Estimates, from a fitted model

ML-estimated refractive index
Ca2FeAl0.95Mn0.05O5: 1.98
CaRbSi2BrO8: 1.59
WK2O6H4: 1.58
SrAl2V2O8F2: 1.83
Cd3I2O2: 2.23
Ga2Ca3Si3S12: 2.23
NaI0.92Br0.08: 1.78
(NH4)2PbCl4: 1.76
HgZrO3: 2.28
KYTe2O8 (C2/c): 1.84
GaSmTeO6: 1.92
Rb3TmP2O8 (P-3m1): 1.61
KCS: 1.78
Li3Si4N2Cl13: 1.60
Al2Sr3Ge3O12: 1.78
NdPSe4: 2.68